Neural-network predictions.

When Mn2NiGaC [P4/mmm, no. 123] is calculated with ML-HSE, the estimated E_gap is 0.00 eV.
We ran ML-HSE on CsTlBr2 [I-42d, no. 122] and found that its estimated E_gap is 4.04 eV.